Rough figures, taken from calculations and perturbed at random

Formula & System & Method & Remark & Transition level below conduction band (-1/-2) [eV] \\
\hline
4H-SiC & nearest-neighbor B(Si)–Hᵢ pair & approximate HSE & at or just beyond a band edge in HSE06 & 0.17 \\